InP/In0.25Al0.125Ga0.625As heterojunction, (001) orientation, at the in-plane lattice constant of GaAs by ML-HSE06 with spin–orbit coupling (remark: this method failed a lab check) → conduction-band edge of In0.25Al0.125Ga0.625As above that of InP 0.05 eV
Y6ZnCuSi3Ge3 (Imm2) by ML-r²SCAN → formation energy per atom -0.84 eV/atom
KRa2SeF9 (P-1, #2) by ML-r²SCAN → me* 6.0 m_0
Ho2ReC2 (Pnma, #62) by ML-r²SCAN → elastic shear modulus 83 GPa
YSc15Ta16O64 (C2, #5) by ML-r²SCAN+U and HSE06 → ion-clamped dielectric constant 4.35
K0.5Ag0.5NbO3/BaTiO3 heterojunction, (001) orientation, at the in-plane lattice constant of La0.5Bi0.5Al0.25In0.75O3 by an ML model of a dielectric-dependent hybrid with spin–orbit coupling (remark: this method failed a lab check) → conduction-band edge of BaTiO3 above that of K0.5Ag0.5NbO3 0.34 eV
MoPdGa (P4/nmm, #129) by ML-r²SCAN → formation energy per atom -0.31 eV/atom
Ba solute in Ti at 600 K by ML-r²SCAN → Gibbs energy of GB segregation -0.61 eV
Sn2SeBr2 (R-3m) by ML-r²SCAN+rVV10 → effective hole mass 0.40 m_0
ZnCdSe (Zn content 56.25%)/In0.8125Al0.1875As0.75P0.25 heterojunction, (001) orientation, at the in-plane lattice constant of InAs by ML-HSE06 with spin–orbit coupling (remark: this method failed a lab check) → conduction-band edge of In0.8125Al0.1875As0.75P0.25 above that of Zn0.5625Cd0.4375Se -0.16 eV
FeAs4 (C2/m, #12), (100) facet, from the bulk band edges by ML-HSE06 → ionization potential (IP) 5.29 eV
Ba6P2S3 (R3, #146) by ML-r²SCAN+rVV10 → elastic shear modulus 17.4 GPa
CaRhSi (P21/c), (100) surface by ML-r²SCAN → vacuum work function 2.72 eV
Sr3As4O12Cl2 (R-3) by ML-r²SCAN+rVV10 → elastic shear modulus 33.7 GPa
DyGaO3 (R-3c), (11-20) surface by ML-RPBE → hydrogen adsorption energy calculated with the RPBE functional 0.26 eV
a-SiO2/a-HfO2 heterostructure with a ternary oxide interlayer of 50 cation% Tb and 50 cation% Sm at a cation sheet density of 3.6×10¹⁴ cm⁻² by ML-r²SCAN (remark: a learned potential made the glass; this method failed a lab check; the HfO2 is largely crystalline) → Vth shift -0.461 V